Estimates, from a fitted model

# ML-estimated static dielectric constant ε_s; ML-estimated band gap [electronvolts]
La1.8Nd0.2O3: 21.5 5.26
LiTm(TeO4)2: 12.7 3.72
Sr2TaI3O12: 13.1 3.79
P4322 NaTaZnO4: 13.9 4.13
Sb6Mo3WO21: 35.6 2.34
BaSr(WO4)2: 9.5 4.80
Nb2Cu2CO9: 16.8 2.69
Ni3B8Sb2O18: 9.2 3.61